Task: estimate the ML-r²SCAN result for Ca9Y3Fe8Sn16 [P-1].
Answer: formation energy -0.44 eV per atom

Q: What does ML-PBEsol give for orthorhombic Sc3AlIn2N6 [Pna21]?
A: The formation energy is -1.14 eV per atom.

Task: estimate the ML-r²SCAN result for orthorhombic Pt2SnO6 [Pnnm].
Answer: formation energy -1.01 eV per atom

Task: estimate the ML-r²SCAN+rVV10 result for orthorhombic Cu2ReCl6 [Pnn2].
Answer: formation energy -0.78 eV per atom

Q: What does ML-r²SCAN give for hexagonal Sc6AlSb2 [P-62m]?
A: The formation energy is -0.70 eV per atom.

Task: estimate the ML-r²SCAN+U+rVV10 result for trigonal manganese(II) antimonate (MnSb2O6) [P321].
Answer: formation energy -1.79 eV per atom

Q: What does ML-r²SCAN+U give for trigonal FeYTeO6 [P-31c]?
A: The formation energy is -2.19 eV per atom.

Task: estimate the ML-r²SCAN+rVV10 result for monoclinic TlZnSnBr5 [C2/c].
Answer: formation energy -0.88 eV per atom